| compound | functional | remark | n-SBH [eV] |
|---|---|---|---|
| HfRh₃/AlGaN₂(101̄0) | ML-r2SCAN with HSE06 band edges | this method failed a lab check | 2.04 |
| Nb₂AlC/AlGaN₂(0001̄) | ML-r2SCAN with HSE06 band edges | this method failed a lab check | 1.90 |
| RuGa/InAlAs₂(110) | ML-r2SCAN with HSE06 band edges | this method failed a lab check | 0.57 |
| Mg₂Cu/InGaAs₂(110) | ML-r2SCAN with HSE06 band edges | this method failed a lab check | -0.14 |
| IrGa/O-terminated diamond(111) | ML-r2SCAN with HSE06 band edges | this method failed a lab check | 4.10 |
| PtBi/SiGe(001) | ML-r2SCAN with HSE06 band edges | this method failed a lab check | 0.83 |
| NbCrN/α-Ga₂O₃(0001) | ML-r2SCAN with HSE06 band edges | this method failed a lab check | 0.49 |
| Hf₅Si₃/Si(111), with Zn segregated at the interface | ML-r2SCAN with HSE06 band edges | this method failed a lab check | 0.46 |